Compound & Symmetry & Theory & Cohesive energy of the solid [eV atom⁻¹] \\
\hline
Sc10AlIn2Te10 & C2 & ML-r2SCAN+rVV10 & 4.5 \\
VCu12Rh3 & P4/mmm & ML-DFT-r2SCAN & 4.2 \\
LuCrO3 & P1 & ML-DFT-r2SCAN & 6.4 \\
HfNbGeO & R3m & ML-DFT-r2SCAN & 6.3 \\
Zr4C3O & R-3m & ML-DFT-r2SCAN & 7.6 \\
Ti8Sc & I4/mmm & ML-DFT-r2SCAN & 4.5 \\
TaMo35N19 & Cm & ML-DFT-r2SCAN & 5.8 \\
KBi & P21/c & ML-r2SCAN+rVV10 & 2.2 \\
C18H18O2Ag2 & P21/c & ML-r2SCAN+rVV10 & 4.9 \\
In2LaSeS & P1 & ML-r2SCAN+rVV10 & 4.4 \\
(H3S)F & Pnma & ML-r2SCAN+rVV10 & 3.0 \\
Nb2Rh3Cu4 & C2/m & ML-DFT-r2SCAN & 5.2 \\